Predictions of a model fitted to DFT (not simulated directly).

## 1L-WS₂ channel with an a-Lu₀.₈Hf₀.₂O₁.₆ dielectric
ML-r2SCAN with hybrid band edges results
remark: a learned potential made the glass; this method failed a lab check
conduction band offset of the insulator with respect to the semiconductor: 2.77 eV